# Machine-learning estimates for real and hypothetical materials

1. K2OsCdH6 in No. 164: ML-r2SCAN with spin–orbit coupling r2SCAN gap with the coupling 2.40 eV
2. TlCuZrSe2S in No. 63: ML-r2SCAN with spin–orbit coupling r2SCAN gap with the coupling 0.65 eV
3. ordered KNa0.5Li0.5O in No. 1: ML-r2SCAN with spin–orbit coupling r2SCAN gap with the coupling 2.93 eV
4. Na2MgH4 in No. 62: ML-r2SCAN with spin–orbit coupling r2SCAN gap with the coupling 4.61 eV
5. C12H14Br2I4N2Pb in No. 14: ML-r2SCAN with spin–orbit coupling r2SCAN gap with the coupling 1.77 eV
6. Sb3N5 in No. 44: ML-r2SCAN with spin–orbit coupling r2SCAN gap with the coupling 0.71 eV
7. RbTlSbBr5 in I4mm: ML-r2SCAN with spin–orbit coupling r2SCAN gap with the coupling 1.95 eV
8. K5H29I2O24 in No. 2: ML-r2SCAN with spin–orbit coupling r2SCAN gap with the coupling 3.01 eV
9. GaSi2BAsO9 in No. 62: ML-r2SCAN with spin–orbit coupling r2SCAN gap with the coupling 3.85 eV
10. La2Mg3Be3In2Te10 in C2/c: ML-r2SCAN with spin–orbit coupling r2SCAN gap with the coupling 0.99 eV
11. Rb2TlI5 in No. 107: ML-r2SCAN with spin–orbit coupling r2SCAN gap with the coupling 0.67 eV
12. Na3LaSc2Te6 in C2/m: ML-r2SCAN with spin–orbit coupling r2SCAN gap with the coupling 1.05 eV
13. ordered Cs0.25Rb0.75TlCr2F8 in No. 156: ML-r2SCAN with spin–orbit coupling r2SCAN gap with the coupling 1.21 eV
14. Rb2ThBr6 in No. 164: ML-r2SCAN with spin–orbit coupling r2SCAN gap with the coupling 4.22 eV
15. SrTm4ZnO8 in Pnma: ML-r2SCAN with spin–orbit coupling (remark: 4f levels left out) r2SCAN gap with the coupling 3.76 eV
16. K2HF in No. 166: ML-r2SCAN with spin–orbit coupling r2SCAN gap with the coupling 4.41 eV
17. CsNaPbCl6 in No. 149: ML-r2SCAN with spin–orbit coupling r2SCAN gap with the coupling 2.18 eV
18. CsAlH3 in C2/m: ML-r2SCAN with spin–orbit coupling r2SCAN gap with the coupling 2.79 eV
19. Bi6SnSe10 in No. 1: ML-r2SCAN with spin–orbit coupling r2SCAN gap with the coupling 0.15 eV
20. K2BaS2 in P21/c: ML-r2SCAN with spin–orbit coupling r2SCAN gap with the coupling 3.03 eV
21. P10H12Br6O6 in No. 14: ML-r2SCAN with spin–orbit coupling r2SCAN gap with the coupling 3.51 eV
22. BiBrI2 in No. 12: ML-r2SCAN with spin–orbit coupling r2SCAN gap with the coupling 1.66 eV
23. C6H4N2S3 in Cc: ML-r2SCAN with spin–orbit coupling r2SCAN gap with the coupling 2.57 eV
24. Fr2NaBiBr6 in No. 225: ML-r2SCAN with spin–orbit coupling r2SCAN gap with the coupling 2.68 eV